Estimated by a model fitted to DFT

P4/mmm CuAu(110) on R-3c Al2O3(0001) by ML-estimated r²SCAN+rVV10 (remark: this method failed a lab check: work of separation) => ideal work of separation 1.11 J m⁻²
Cu (111) bonded to B-terminated W2B (001) (CuAl2 type) by ML-estimated r²SCAN+rVV10 (remark: this method has passed no lab check, and failed one on pairs that react) => ideal work of separation 3.47 J m⁻²
Ir (001) bonded to OsO2 (101) (rutile type) by ML-estimated r²SCAN+rVV10 (remark: this method has passed no lab check, and failed one on pairs that react) => ideal work of separation 3.2 J m⁻²
P63/mmc Ho(0001) on Cmcm ZrSi(010) by ML-estimated r²SCAN+rVV10 => ideal work of separation 2.87 J m⁻²
Al (111) bonded to NiSi (011) (MnP type) by ML-estimated r²SCAN+rVV10 (remark: this method has passed no lab check, and failed one on pairs that react) => ideal work of separation 2.33 J m⁻²
cubic Si (100) covered by tetragonal Ir3Si (110) by ML-estimated r²SCAN+rVV10 (remark: this method failed a lab check: work of separation) => ideal work of separation 5.47 J m⁻²
monoclinic MoO2 (100) covered by L12 Ni3Si (111) by ML-estimated r²SCAN+rVV10 => ideal work of separation 1.76 J m⁻²
Fm-3m PbTe(110) on Cmcm CsCuO(110) by ML-estimated r²SCAN+rVV10 => ideal work of separation 0.31 J m⁻²
V (110) bonded to SrMoO3 (110) (cubic perovskite type) by ML-estimated r²SCAN+rVV10 (remark: this method has passed no lab check, and failed one on pairs that react) => ideal work of separation 3.46 J m⁻²
cubic CaF2 (110) covered by cubic MgAu (110) by ML-estimated r²SCAN+rVV10 (remark: this method failed a lab check: work of separation) => ideal work of separation 0.71 J m⁻²
I41md NbAs(001) on P-3m1 SrMg2Sb2(0001) by ML-estimated r²SCAN+rVV10 (remark: this method failed a lab check: work of separation) => ideal work of separation 2.04 J m⁻²
I41md TaAs(001) on F-43m InP(110) by ML-estimated r²SCAN+rVV10 (remark: this method failed a lab check: work of separation) => ideal work of separation 2.27 J m⁻²
Fd-3m NdPt2(110) on F-43m CdTe(110) by ML-estimated r²SCAN+rVV10 (remark: this method failed a lab check: work of separation) => ideal work of separation 1.4 J m⁻²
monoclinic ZnSiO3 (110) covered by tetragonal Dy2O2Te (101) by ML-estimated r²SCAN+rVV10 => ideal work of separation 1.12 J m⁻²
trigonal V6C5 (0001) covered by cubic TiRu (100) by ML-estimated r²SCAN+rVV10 => ideal work of separation 5.61 J m⁻²
orthorhombic Sr3GeO (100) covered by tetragonal PtS (101) by ML-estimated r²SCAN+rVV10 => ideal work of separation 1.76 J m⁻²
cubic K2PdCl6 (111) covered by trigonal MgBr2 (0001) by ML-estimated r²SCAN+rVV10 => ideal work of separation 0.18 J m⁻²
Rh (001) bonded to RuB2 (110) (ruthenium diboride type) by ML-estimated r²SCAN+rVV10 (remark: this method has passed no lab check, and failed one on pairs that react) => ideal work of separation 4.97 J m⁻²
hexagonal Ti2GaC (10-10) covered by monoclinic Pt6Si5 (001) by ML-estimated r²SCAN+rVV10 => ideal work of separation 2.33 J m⁻²
tetragonal MgF2 (101) covered by fcc Pd (100) by ML-estimated r²SCAN+rVV10 (remark: this method failed a lab check: work of separation) => ideal work of separation 0.59 J m⁻²
orthorhombic RuSb2 (101) covered by cubic Ca (110) by ML-estimated r²SCAN+rVV10 (remark: this method failed a lab check: work of separation) => ideal work of separation 2.11 J m⁻²
enargite-type Cu3PSe4 (010) covered by tetragonal WSi2 (001) by ML-estimated r²SCAN+rVV10 (remark: this method failed a lab check: work of separation) => ideal work of separation 1.4 J m⁻²
R-3 MgPdF6(01-12) on Pnna SnWO4(010) by ML-estimated r²SCAN+rVV10 => ideal work of separation 1.67 J m⁻²
cubic Si (110) covered by trigonal Ag2BaS2 (0001) by ML-estimated r²SCAN+rVV10 => ideal work of separation 1.16 J m⁻²